{"compound": "amorphous Si36As33Se31", "method": "ML-r²SCAN+rVV10", "remark": "a learned potential made the glass", "Young's modulus [GPa]": 30.2}
{"compound": "amorphous Co₀.₁₇Si₀.₈₃ (2.475 g/cm3)", "method": "ML-r²SCAN+rVV10", "remark": "a learned potential made the glass", "Young's modulus [GPa]": 135}
{"compound": "amorphous Ge18Te58Se24", "method": "ML-r²SCAN+rVV10", "remark": "a learned potential made the glass", "Young's modulus [GPa]": 17.7}
{"compound": "amorphous Ta₀.₆₃Al₀.₃₇O₂.₁₃", "method": "ML-r²SCAN+rVV10", "remark": "a learned potential made the glass", "Young's modulus [GPa]": 100}
{"compound": "amorphous Si91Mo9 oxide", "method": "ML-r²SCAN+rVV10", "remark": "a learned potential made the glass", "Young's modulus [GPa]": 64}
{"compound": "hafnium lanthanum zirconium oxide glass (La/(Hf+La+Zr) = 0.26, Zr/(Hf+La+Zr) = 0.09)", "method": "ML-r²SCAN+rVV10", "remark": "a learned potential made the glass", "Young's modulus [GPa]": 123}
{"compound": "amorphous Co₀.₈₂Si₀.₁₃B₀.₀₅", "method": "ML-r2SCAN meta-GGA", "remark": "a learned potential made the glass; the modulus is about 15% above a fully relaxed glass's", "Young's modulus [GPa]": 164}
{"compound": "amorphous La57Se43", "method": "ML-r²SCAN+rVV10", "remark": "a learned potential made the glass", "Young's modulus [GPa]": 47.4}
{"compound": "amorphous Sb₀.₂₄Te₀.₃₇Se₀.₃₉", "method": "ML-r²SCAN+rVV10", "remark": "a learned potential made the glass", "Young's modulus [GPa]": 19.7}
{"compound": "amorphous Zr₀.₇₃W₀.₁₉Ir₀.₀₈", "method": "ML-r2SCAN meta-GGA", "remark": "a learned potential made the glass; the modulus is about 15% above a fully relaxed glass's", "Young's modulus [GPa]": 81}
{"compound": "amorphous Ga₀.₁₄Sb₀.₅₂B₀.₀₆S₀.₂₈", "method": "ML-r²SCAN+rVV10", "remark": "a learned potential made the glass", "Young's modulus [GPa]": 36.1}
{"compound": "amorphous Si-N (19 at.% N, balance Si, 2.694 g/cm3)", "method": "ML-r²SCAN+rVV10", "remark": "a learned potential made the glass", "Young's modulus [GPa]": 150}
{"compound": "amorphous Y₀.₃₄Zr₀.₁₉Ga₀.₀₉Si₀.₃₈", "method": "ML-r2SCAN meta-GGA", "remark": "a learned potential made the glass; the modulus is about 15% above a fully relaxed glass's", "Young's modulus [GPa]": 97}
{"compound": "amorphous Ba₀.₅₁Lu₀.₄₉O₁.₂₅", "method": "ML-r²SCAN+rVV10", "remark": "a learned potential made the glass", "Young's modulus [GPa]": 58}
{"compound": "amorphous Co47Fe27Nb17Y9", "method": "ML-r2SCAN meta-GGA", "remark": "a learned potential made the glass; the modulus is about 15% above a fully relaxed glass's", "Young's modulus [GPa]": 121}
{"compound": "amorphous Si71Al29 oxynitride with 37% N", "method": "ML-r²SCAN+rVV10", "remark": "a learned potential made the glass", "Young's modulus [GPa]": 149}
{"compound": "amorphous Ge₀.₁₆Si₀.₅₉B₀.₂₅", "method": "ML-r2SCAN meta-GGA", "remark": "a learned potential made the glass; the modulus is about 15% above a fully relaxed glass's", "Young's modulus [GPa]": 105}
{"compound": "amorphous B49Ge46Si5 oxide", "method": "ML-r²SCAN+rVV10", "remark": "a learned potential made the glass", "Young's modulus [GPa]": 34.8}
{"compound": "amorphous zirconium aluminum oxynitride (Al/(Zr+Al) = 0.06, N/(N+O) = 0.48)", "method": "ML-r²SCAN+rVV10", "remark": "a learned potential made the glass", "Young's modulus [GPa]": 152}
{"compound": "amorphous Fe₀.₃₅Ge₀.₅₆B₀.₀₉", "method": "ML-r2SCAN meta-GGA", "remark": "a learned potential made the glass; the modulus is about 15% above a fully relaxed glass's", "Young's modulus [GPa]": 90}
{"compound": "amorphous aluminum hafnium zirconium scandium oxynitride (Hf/(Al+Hf+Zr+Sc) = 0.31, Zr/(Al+Hf+Zr+Sc) = 0.2, Sc/(Al+Hf+Zr+Sc) = 0.15, N/(N+O) = 0.67)", "method": "ML-r²SCAN+rVV10", "remark": "a learned potential made the glass", "Young's modulus [GPa]": 163}
{"compound": "amorphous Al36Hf25Ca22W17 oxynitride with 34% N", "method": "ML-r²SCAN+rVV10", "remark": "a learned potential made the glass", "Young's modulus [GPa]": 119}
{"compound": "amorphous Zr₀.₃₇Sn₀.₃₃Zn₀.₂In₀.₁O₁.₇₅", "method": "ML-r²SCAN+rVV10", "remark": "a learned potential made the glass", "Young's modulus [GPa]": 123}
{"compound": "amorphous Ga24Se57S19", "method": "ML-r²SCAN+rVV10", "remark": "a learned potential made the glass", "Young's modulus [GPa]": 21.0}